Im-3m Cs(100) on Cmce KO(010) by ML-r²SCAN+rVV10 (remark: this method failed a lab check) -> work of separation 0.21 J/m^2
I-42d CuInSe2(101)/I23 Bi12GeO20(110) stack by ML-r²SCAN+rVV10 (remark: this method failed a lab check) -> work of separation 0.57 J/m^2
I-42d ZnSiAs2(100) on Fm-3m Au(100) by ML-r²SCAN+rVV10 (remark: this method failed a lab check) -> work of separation 1.73 J/m^2
P-6m2 MoP(10-10)/P2/c ScNbO4(010) stack by ML-r²SCAN+rVV10 (remark: this method failed a lab check) -> work of separation 0.64 J/m^2
R-3m KSmS2(0001)/C2/c LaNbO4(22-1) stack by ML-r²SCAN+rVV10 (remark: this method failed a lab check) -> work of separation 0.32 J/m^2
P-3m1 La2O2Se(01-11) on P-3m1 PdS2(0001) by ML-r²SCAN+rVV10 (remark: this method failed a lab check) -> work of separation 0.47 J/m^2
P4_2/nmc Nb4O5(100)/P2_1 Te2O5(001) stack by ML-r²SCAN+rVV10 (remark: this method failed a lab check) -> work of separation 3.21 J/m^2
P4_2/m La2Pd2O5(100)/I4/mcm Ta2B(001) stack by ML-r²SCAN+rVV10 (remark: this method failed a lab check) -> work of separation 3.89 J/m^2
R-3m Al4C3(0001)/P2_1/c HfO2(11-1) stack by ML-r²SCAN+rVV10 (remark: this method failed a lab check) -> work of separation 1.19 J/m^2
P6_3/mmc Ru(10-10)/Pnma LaInO3(100) stack by ML-r²SCAN+rVV10 (remark: this method failed a lab check) -> work of separation 2.19 J/m^2
P4/nmm SrTiN2(001)/P4/mbm RbAlF4(001) stack by ML-r²SCAN+rVV10 (remark: this method failed a lab check) -> work of separation 0.27 J/m^2
P4/nmm Ta2Se(001) on Fd-3m C(110) by ML-r²SCAN+rVV10 (remark: this method failed a lab check) -> work of separation 0.83 J/m^2
F-43m ErNiSb(110)/Fm-3m SrO(100) stack by ML-r²SCAN+rVV10 (remark: this method failed a lab check) -> work of separation 0.98 J/m^2
P6_3/mmc Mg(10-11)/I4/mmm AlSi2(001) stack by ML-r²SCAN+rVV10 (remark: this method failed a lab check) -> work of separation 1.71 J/m^2
R-3c RhF3(01-12)/Fm-3m Rh2P(100) stack by ML-r²SCAN+rVV10 (remark: this method failed a lab check) -> work of separation 2.42 J/m^2
P4/mmm TiAl(101)/R-3m CaCN2(01-12) stack by ML-r²SCAN+rVV10 (remark: this method failed a lab check) -> work of separation 0.88 J/m^2